Machine-learning estimates, not calculations

4H-SiC (space group P63mc), Mg on C's site next to O on C's site by ML-estimated DFT-HSE06 (remark: shallow levels aren't counted) → trap depth Ec − Et (+/2+) 2.35 eV
wurtzite ZnO (space group P63mc), Ag on Zn's site next to Lu on Zn's site by ML-predicted DFT-HSE06 (remark: shallow levels aren't counted) → trap level Et − Ev (0/+) 0.73 eV
BN (space group F-43m), Se on N's site next to interstitial Cr by ML-predicted DFT-HSE06 (remark: shallow levels aren't counted) → trap depth Ec − Et (2+/3+) 4.31 eV
rutile GeO2 (space group P42/mnm), Sb on Ge's site next to Sr on Ge's site by ML-DFT-HSE06 (remark: shallow levels aren't counted) → trap level Et − Ev (-/0) 1.1 eV
monoclinic ZrO2, lanthanum–arsenic defect pair (La_Zr–As_Zr) by estimated DFT-HSE06 → Eb (positive means attraction) for Fermi level at the host's own trapped hole's level 0.58 eV
Si2N2O (space group No. 36), oxygen–gallium defect pair (O_N–Ga_Si) by ML-estimated DFT-HSE06 → Eb (positive means attraction) for Fermi energy at mid-gap 1.58 eV
α-quartz SiO2 (space group P3221), K on Si's site next to interstitial O by estimated DFT-HSE06 → Eb (positive means attraction) for Fermi energy at the conduction band edge -1.99 eV
w-AlN, selenium–scandium defect pair (Se_N–Sc_Al) by estimated DFT-HSE06 → Eb (positive means attraction) for Sc_Al^× + Se_N^••• -> (Sc_Al-Se_N)^••• 0.5 eV
diamond cubic Si, lithium–nitrogen defect pair (Li_i–N_Si) by estimated DFT-HSE06 → Eb (positive means attraction) for neutral defects 1.45 eV
rhombohedral perovskite AlLaO3, carbon–copper defect pair (C_i–Cu_Al) by estimated DFT-HSE06 → Eb (positive means attraction) for Cu_Al′ + C_i^• -> (Cu_Al-C_i)^× 1.28 eV
rutile SnO2, fluorine–antimony defect pair (F_i–Sb_Sn) by ML-estimated DFT-HSE06 → Eb (positive means attraction) for Sb_Sn^• + F_i^× -> (Sb_Sn-F_i)^• -0.01 eV
wurtzite GaN (space group P63mc), Fe on Ga's site next to Hf on Ga's site by surrogate DFT-HSE06 → Eb (positive means attraction) for neutral defects 1.14 eV
β-Ga2O3 (space group C2/m), B on Ga's site next to Cl on O's site by ML-estimated DFT-HSE06 (remark: shallow levels aren't counted) → trap level Et − Ev (+/2+) 0.13 eV
zinc-blende SiGe (space group F-43m), As on Si's site next to interstitial Ge, an ordered alloy by estimated DFT-HSE06 → Eb (positive means attraction) for As_Si^• + Ge_i^•• -> (As_Si-Ge_i)^••• -0.66 eV
wurtzite BeO, vacancy–hafnium defect pair (Vac_Be–Hf_Be) by ML-DFT-HSE06 → Eb (positive means attraction) for Hf_Be^• + Vac_Be′′ -> (Hf_Be-Vac_Be)′ 1.91 eV
ZnSe (space group F-43m), Co migration by the interstitial mechanism, zinc-blende, charge +2 by ML-DFT-r2SCAN → migration barrier 0.42 eV
HfSiO4 (space group I41/amd), Mg on Hf's site next to Sr on Si's site by estimated DFT-HSE06 → Eb (positive means attraction) for Mg_Hf′′ + Sr_Si′′ -> (Mg_Hf-Sr_Si)′′′′ -1.09 eV
ZB GaAs, fluorine–phosphorus defect pair (F_i–P_Ga) by surrogate DFT-HSE06 (remark: shallow levels aren't counted) → trap level Et − Ev (-/+) 1.12 eV
cubic diamond (C), gallium–arsenic defect pair (Ga_C–As_C) by estimated DFT-HSE06 → Eb (positive means attraction) for As_C^• + Ga_C^• -> (As_C-Ga_C)^•• 0.09 eV
cubic Y2O3, zirconium–boron defect pair (Zr_Y–B_Y) by surrogate DFT-HSE06 (remark: shallow levels aren't counted) → trap level Et − Ev (2+/3+) 0.4 eV
cubic In2O3, zinc–beryllium defect pair (Zn_In–Be_In) by ML-DFT-HSE06 (remark: shallow levels aren't counted) → trap level Et − Ev (-/0) 1.6 eV
ZnGaInO4 (space group No. 10), antimony–magnesium defect pair (Sb_Ga–Mg_Zn), compositionally ordered alloy by ML-DFT-HSE06 → Eb (positive means attraction) for neutral defects 0.01 eV
Nb (space group No. 229), B_i migration, bcc by ML-predicted DFT-r2SCAN → migration barrier 1.06 eV
ZB InP, scandium–antimony defect pair (Sc_In–Sb_In) by ML-estimated DFT-HSE06 → Eb (positive means attraction) for Fermi energy at mid-gap 0.02 eV